* a-ZrO2 with a crystalline MgWC2 metal gate, interfacial oxygen 2 nm⁻²: ML-r²SCAN (remark: a learned potential made the glass) unrelaxed interfacial separation energy per unit area 3.63 J m-2
* a-HfO2 with a CoMo metal gate: ML-r²SCAN (remark: a learned potential made the glass) unrelaxed interfacial separation energy per unit area 2.66 J m-2
* a-ZrO2 with a crystalline Mo3Mg metal gate: ML-r²SCAN (remark: a learned potential made the glass) unrelaxed interfacial separation energy per unit area 2.74 J m-2
* a-Al2O3 with an OsSi metal gate: ML-r²SCAN (remark: a learned potential made the glass) unrelaxed interfacial separation energy per unit area 1.41 J m-2
* Pb3Ta on amorphous ZrO2: ML-r²SCAN (remark: a learned potential made the glass) unrelaxed interfacial separation energy per unit area 0.37 J m-2
* Re3Al on amorphous Al2O3: ML-r²SCAN (remark: a learned potential made the glass) unrelaxed interfacial separation energy per unit area 2.05 J m-2
* a-SiO2 with a crystalline NbZrN2 metal gate: ML-r²SCAN (remark: a learned potential made the glass) unrelaxed interfacial separation energy per unit area 0.79 J m-2
* crystalline HfNbN2 on amorphous SiO2: ML-r²SCAN (remark: a learned potential made the glass) unrelaxed interfacial separation energy per unit area 0.48 J m-2
* largely disordered TiZr on amorphous Al2O3: ML-r²SCAN (remark: a learned potential made the glass) unrelaxed interfacial separation energy per unit area 4.36 J m-2
* largely disordered La3Cr on amorphous HfSiO4: ML-r²SCAN (remark: a learned potential made the glass) unrelaxed interfacial separation energy per unit area 3.14 J m-2
* a-Al2O3 with a largely disordered MgSr metal gate: ML-r²SCAN (remark: a learned potential made the glass) unrelaxed interfacial separation energy per unit area 2.70 J m-2
* a-Al2O3 with a Fe3Cd metal gate, interfacial oxygen 7 nm⁻²: ML-r²SCAN (remark: a learned potential made the glass) unrelaxed interfacial separation energy per unit area 2.05 J m-2
* a-HfO2 with a MnOs metal gate: ML-r²SCAN (remark: a learned potential made the glass) unrelaxed interfacial separation energy per unit area 2.50 J m-2
* a-HfO2 with a CrMn metal gate: ML-r²SCAN (remark: a learned potential made the glass) unrelaxed interfacial separation energy per unit area 3.04 J m-2
* a-ZrO2 with an Ag3Ru metal gate: ML-r²SCAN (remark: a learned potential made the glass) unrelaxed interfacial separation energy per unit area 0.55 J m-2
* a-ZrO2 with a Co3Al metal gate, interfacial oxygen 2 nm⁻²: ML-r²SCAN (remark: a learned potential made the glass) unrelaxed interfacial separation energy per unit area 2.75 J m-2